Estimates for ideal, clean interfaces

Within ML-r²SCAN+rVV10, I4/mcm TiSb2(101) on P21/m MoTe2(001) is found to have a work of separation (WoS) of 0.5 J m⁻².
Within ML-r²SCAN+rVV10, ZrGe₂(010) covered by CuMnAs(100) is found to have a work of separation (WoS) of 2.4 J m⁻².
Within ML-r²SCAN+rVV10, InGaO₃(0001) covered by AgInS₂(101) is found to have a work of separation (WoS) of 0.9 J m⁻².
Within ML-r²SCAN+rVV10, the Sr(001)/Pd₂Si(101̄1) interface (remark: this method has passed no lab check, and failed one on pairs that react) is found to have an interfacial cleavage energy of 2 J m⁻².
the Al(001)/TiN(110) interface was studied in ML-r²SCAN+rVV10 (remark: this method has passed no lab check, and failed one on pairs that react), where its interfacial cleavage energy equals 2.7 J m⁻².
P63/mmc Ti2GaC(0001) on P212121 BaSiO3(001) was studied in ML-r²SCAN+rVV10 (remark: this method failed a lab check: work of separation), where its work of separation (WoS) equals 1.1 J m⁻².
R-3m Bi3Se4(0001) on Fm-3m NbC(100) was studied in ML-r²SCAN+rVV10, where its work of separation (WoS) equals 0.9 J m⁻².
TeO₂(100) covered by Ag₃PS₄(010) was studied in ML-r²SCAN+rVV10, where its work of separation (WoS) equals 0.2 J m⁻².
Within ML-r²SCAN+rVV10, Fddd TiGe2(111) on P4/nmm LaCuOSe(102) (remark: this method failed a lab check: work of separation) is found to have a work of separation (WoS) of 0.8 J m⁻².
P42/n Nb3Si(100) on Im-3m Na(110) was studied in ML-r²SCAN+rVV10, where its work of separation (WoS) equals 1.2 J m⁻².
the La(001)/B-terminated ReB₂(0001) interface was studied in ML-r²SCAN+rVV10 (remark: this method has passed no lab check, and failed one on pairs that react), where its interfacial cleavage energy equals 3.5 J m⁻².
Within ML-r²SCAN+rVV10, BaMoO₃(110) covered by LaPt₂(110) is found to have a work of separation (WoS) of 1.9 J m⁻².